The numbers that follow are not calculations or measurements: all are machine-learned estimates of what the specified method would give. Some random noise has been added.

The surrogate r2SCAN+rVV10 result for the work of separation (relaxed, with the impurity staying on whichever surface gives the lower energy) of α-cristobalite-type SiO2(101) covered first with a sheet density of 2.4e14 N atoms per cm² and then with Pd(111) (remark: this method failed a lab check: a work of adhesion's change between two substrates) is 0.5 J/m2.
System: a layer of Zr(0001) on a substrate of Hf-ended HfB2(0001) (aluminium diboride structure) with Zr at 1/4 monolayer coverage sandwiched between them (remark: not checked against measurements); functional: surrogate r2SCAN; relaxed adhesion energy (work per area to split the interface, minimized over which surface keeps the impurity): 3.9 J/m².
For the interfacial work of separation for the In(101)/polar orthorhombic hafnia-type ZrO2(210) junction incorporating S at an areal density of 2.6 nm^-2 (remark: this method failed a lab check: a work of adhesion's change between two substrates), the surrogate r2SCAN+rVV10 value is 0.8 J/m².
Surrogate r2SCAN relaxed film-substrate work of separation for a film of Pd(111) on Nb2O5(111) (B-type pentoxide structure) with a sheet density of 5.0e14 N atoms per cm² at the interface (remark: not checked against measurements): 0.4 J/m².
The surrogate r2SCAN+rVV10 result for the film-substrate work of separation (including relaxation, with the impurity remaining on the surface where it is more stable) of a layer of Rh(111) on a substrate of MoN(10-11) (δ-MoN structure) with C at a coverage of 0.90 ML sandwiched between them (remark: this method has passed no lab check, and failed one on pairs that react) is 3.3 J/m2.
Surrogate r2SCAN+rVV10 predicts the interfacial work of separation for the Ru(0001)/Zr-ended CaZrO3(010) (orthorhombic perovskite structure) interface after the addition of Zr at an areal density of 6.2 nm^-2 (remark: this method failed a lab check: a work of adhesion's change between two substrates) to be 2.67 J/m².
